Estimated by a model fitted to DFT

P-31c Ti6O(0001) on P63/mmc Lu(0001) by ML-predicted r2SCAN+rVV10 => work of separation W_sep 3.37 J m⁻²
tetragonal Ni3P(110)/antifluorite Mg2Si(110) interface by ML-predicted r2SCAN+rVV10 (remark: this method failed a lab check: work of separation) => work of separation W_sep 2.1 J m⁻²
I41md NbP(001) on I-42d CuAlTe2(110) by ML-predicted r2SCAN+rVV10 (remark: this method failed a lab check: work of separation) => work of separation W_sep 2.31 J m⁻²
Pd(001) on B-ended HfB2(0001) (aluminium diboride structure) by ML-predicted r2SCAN+rVV10 (remark: this method has passed no lab check, and failed one on pairs that react) => work of separation W_sep 4.59 J m⁻²
cubic CsPbF3(100)/orthorhombic FeSe2(001) interface by ML-predicted r2SCAN+rVV10 => work of separation W_sep 0.4 J m⁻²
monoclinic Nb2Se3(10-1)/tetragonal Mo5Ge3(110) interface by ML-predicted r2SCAN+rVV10 => work of separation W_sep 1.44 J m⁻²
bcc V(100)/rhombohedral CuFeO2(01-12) interface by ML-predicted r2SCAN+rVV10 (remark: this method failed a lab check: work of separation) => work of separation W_sep 3.09 J m⁻²
rhombohedral As(0001)/hexagonal GaS(0001) interface by ML-predicted r2SCAN+rVV10 (remark: this method failed a lab check: work of separation) => work of separation W_sep 0.29 J m⁻²
tetragonal Ta2Se(001)/orthorhombic ZrGe2(010) interface by ML-predicted r2SCAN+rVV10 => work of separation W_sep 1.08 J m⁻²
Immm Nb3B4(101) on P-3m1 SnS2(0001) by ML-predicted r2SCAN+rVV10 (remark: this method failed a lab check: work of separation) => work of separation W_sep 2.29 J m⁻²
cubic YIr2(100)/pyrochlore La2Sn2O7(100) interface by ML-predicted r2SCAN+rVV10 (remark: this method failed a lab check: work of separation) => work of separation W_sep 3.97 J m⁻²
monoclinic NbAs2(10-1)/cubic PdCu3(111) interface by ML-predicted r2SCAN+rVV10 => work of separation W_sep 2.21 J m⁻²